Machine-learning estimates for materials that may not exist

Q: What does ML-HSE06 + SOC give for the In0.5Al0.125Ga0.375As/Hg0.625Cd0.375S0.75Se0.25 interface, strained to InP (001) (remark: this method failed a lab check)?
A: The electron barrier from In0.5Al0.125Ga0.375As into Hg0.625Cd0.375S0.75Se0.25 is -0.7 eV.

Task: estimate the ML-HSE06 result for the (112) face of tetragonal ordered Rb0.5K1.5Te (P-4m2, #115) (from the bulk band edges).
Answer: ionization potential 4.0 eV